Learned estimates of DFT results for real and hypothetical materials (not calculations)

[ML-r²SCAN] V2SiAs (space group #187): bulk modulus B = 128 GPa